# Values estimated by a neural network for known or invented materials (not first-principles results)

Calculations on K₂Y₂Fe₄S₇ (Imm2) with ML-HSE06 yield an estimated band gap of 1.58 eV.